Estimated by a model fitted to DFT

## quartz-type GeO$_2$, complex of F substituting for O and Na substituting for Ge ($\mathrm{F_{O}}$–$\mathrm{Na_{Ge}}$)
ML-HSE06 results
E$_b$ for $\mathrm{F_{O}}^{•}$ + $\mathrm{Na_{Ge}}$′′′ → ($\mathrm{F_{O}}$-$\mathrm{Na_{Ge}}$)′′ (energy released on pairing): 3.72 eV

## B1 N1 [F$\bar{4}$3m], complex of Ga substituting for N and the H interstitial ($\mathrm{Ga_{N}}$–$\mathrm{H_{i}}$)
ML-estimated HSE06 results
E$_b$ for $\mathrm{Ga_{N}}$′ + $\mathrm{H_{i}}^{•}$ → ($\mathrm{Ga_{N}}$-$\mathrm{H_{i}}$)$^{×}$ (energy released on pairing): 2.8 eV

## bixbyite In2O3 [Ia-3], Re on In's site next to W on In's site
ML-estimated HSE06 results
E$_b$ for neutral defects (energy released on pairing): -0.12 eV

## monoclinic ZrO2 [P21/c], Li on Zr's site next to interstitial N
ML-predicted HSE06 results
E$_b$ for $\mathrm{Li_{Zr}}^{×}$ + $\mathrm{N_{i}}^{••}$ → ($\mathrm{Li_{Zr}}$-$\mathrm{N_{i}}$)$^{••}$ (energy released on pairing): 2.79 eV